ML estimates for possibly hypothetical materials:

Formula & Symmetry & Method & Result \\
\hline
YCu4MgGa2 & Cmmm & ML-r2SCAN & R at λ = 650 nm 69 % \\
BaPdRu2Si2 & P-3m1 & ML-r2SCAN & characteristic Debye temperature Θ 348 K \\
Cu$_3$NiV$_4$ & P$\bar{4}$m2 & ML-r2SCAN & modulus of the electron spin polarization P(E$_F$) 0 % \\
TlHPO$_3$ & P2$_1$/c & ML-r2SCAN & ⟨ω$_{ph}$⟩ 601 1/cm \\